These calculated values have been blurred a little, so none is exact

crystal & system & theory & binding energy of the pair in charge state -1 [eV] \\
\hline
diamond cubic Si & N_Si-Zn_Si pair & approximate HSE06 & 1.99 \\